ML-HSE06 predicts that the (001) AgTlSe4 surface (P21/m) (from the bulk band edges) has an IP of 4.61 eV.

ML-HSE06 predicts that the (14-50) surface of CoLu7Cl12 (R-3) (from the bulk band edges) has an IP of 3.85 eV.

ML-HSE06 gives the (100) surface of K2BeGeS4 (P1) (from the bulk band edges) an IP of 6.13 eV.

ML-r2SCAN gives the (010) surface of Sr2InUO6 (P21/c) (from the bulk band edges) an IP of 5.23 eV.

ML-HSE06 predicts that the (101) surface of Cd2Ni3O8 (Pbcm) (from the bulk band edges) has an IP of 7.05 eV.

ML-HSE06 predicts that the (001) surface of BeAl2SnAs4 (I-42m) (from the bulk band edges) has an IP of 5.37 eV.

ML-HSE06 gives the (20-1) Mg2VN3 surface (C2/c) (from the bulk band edges) an IP of 4.77 eV.

ML-r²SCAN+rVV10 predicts that the (010) K2CuNbO4 surface (Fddd) (from the bulk band edges) has an IP of 4.35 eV.